Properties predicted by machine learning (not first-principles results).

Cu₃TiZn₄(111) surface [P4/mmm, No. 123]
functional: ML-RPBE
DFT-RPBE adsorption energy E_ads of N: -1.1 eV

CuRh₃Zn₄(100) surface [I4/mmm, No. 139]
functional: ML-RPBE
DFT-RPBE adsorption energy E_ads of H: -0.3 eV